Rough figures, taken from calculations and perturbed at random.

Evaluating the Eb (> 0 is attractive) for Cl_O• + Zn_Cu× → (Cl_O–Zn_Cu)• for the Cl_O-Zn_Cu associate in cuprite (red copper oxide) with approximate hybrid DFT (HSE06) gives 0.13 eV.
Evaluating the E(2+/0) - E_VBM for O on N's site next to Si on N's site in β-Si3N4 (P63/m) with approximate DFT (r2SCAN) gives about 1.63 eV.
For the Cl_C-P_C associate in 4H-carborundum, approximate DFT (r2SCAN) gives the E(2+/+) - E_VBM as about 1.78 eV.
As for PtSTe on MoS2 (remark: this method failed a lab check: barrier for holes), the valence band offset ΔEv (positive if lower in PtSTe) with approximate r2SCAN+rVV10 with HSE06 band edges comes out at about -1.42 eV.
This section concerns Cu migration by the vacancy mechanism in CdTe (F-43m, zinc-blende, on Cd's site, paired with a vacancy of Cd, charge -3) (remark: The guest and the vacancy have formal charges of one sign, so they may repel, and be kept together only by the definition), whose highest transition state energy for dopant hopping in approximate hybrid DFT (HSE06) is 0.79 eV.
The approximate HSE06+SOC value of the conduction band offset ΔEc (positive if lower in Al₀.₈₁₂₅Ga₀.₁₈₇₅N) for the AlₓGa₁₋ₓN (x = 0.8125)/GaN interface on a (0001) GaN substrate is -1.1 eV.
With the approximate hybrid DFT (HSE06) functional, the Eb (> 0 is attractive) for neutral pair from neutral constituents for Si on B's site next to Si on B's site in cubic BAs (F-43m) works out to 0.0 eV.
The approximate r2SCAN (VASP, relaxed) data give the ΔE_seg (bulk reference) for the arsenic impurity occupying germanium site 1 in plane 4, surrounded by 4 Ge, at an amorphous Ti₀.₅₀Ge₀.₅₀ contact on germanium (sample 2) as -0.38 eV.
The value we adopt for the approximate hybrid DFT (HSE06) Eb (> 0 is attractive) for neutral pair from neutral constituents of the Cu_Ga-Si_Ga associate in zinc blende gallium monoarsenide (F-43m, No. 216) is about 1.19 eV.
In approximate r2SCAN+rVV10 with HSE06 band edges, the valence band offset ΔEv (positive if lower in NaF) associated with the orthorhombic MgB₄(101)/cubic NaF(100) interface is about 8.54 eV.
Approximate hybrid DFT (HSE06) puts the (0 0 1) in-plane migration barrier for Clᵢ migration in tetragonal tin(II) oxide (P4/nmm, No. 129, tetragonal, charge state -1) at 0.21 eV.
Question: For the Mg_Hf-Mg_Hf associate in monoclinic ordered Hf₀.₅Zr₀.₅O₂ (Pc, No. 7, ordered arrangement of the alloy atoms) (remark: the host may rearrange around Mg_Hf–Mg_Hf(-2); Mg_Hf–Mg_Hf(-4) can rearrange into a lower defect; Mg_Hf–Mg_Hf(-4) may not be converged), what is the E(2−/4−) - E_VBM in approximate hybrid DFT (HSE06)? Answer: about 2.09 eV.
Approximate r2SCAN+rVV10 with HSE06 band edges | a bilayer with MoSeTe on top of WSeS (remark: this method failed a lab check: barrier for holes) | valence band offset ΔEv (positive if lower in MoSeTe) | -1.0 eV
